These calculated values have been blurred a little, so none is exact

Crystal; Space group; Case; Functional; Result
ordered Hf0.5Zr0.5O2; Pc, #7; La-for-Hf substitution, an ordered alloy; approximate HSE06; transition level above valence band (0/-1) 0.8 eV
h-BN; P63/mmc, #194; complex of B on the N site and B on the N site; approximate HSE06; binding energy (positive if they attract) (B_N(-1) + B_N(0) → B_N–B_N(-1)) 2.23 eV
baddeleyite-type HfO2; -; complex of a Nb-for-Hf substitution and a Sr-for-Hf substitution; approximate HSE06; binding energy (positive if they attract) (Fermi level at mid-gap) 0.64 eV
GaN; -; complex of a S-for-N substitution and a N vacancy defect; approximate HSE06; binding energy (positive if they attract) (Fermi level at the conduction band's bottom) 1.59 eV
α-quartz SiO2; P3221; Ge on Si's site next to interstitial O; approximate HSE06; binding energy (positive if they attract) (Ge_Si(0) + O_i(0) → Ge_Si–O_i(0)) -0.17 eV
AlN; -; complex of a Ge-for-Al substitution and a Si-for-Al substitution; approximate HSE06; transition level above valence band (0/-2) 5.39 eV
θ-Al2O3; C2/m; Mg on Al's site next to interstitial H; approximate HSE06; transition level above valence band (+1/0) 0.11 eV
monoclinic Ga2O3; -; complex of a C-for-O substitution and an In-for-Ga substitution; approximate HSE06; binding energy (positive if they attract) (Fermi level at mid-gap) -0.42 eV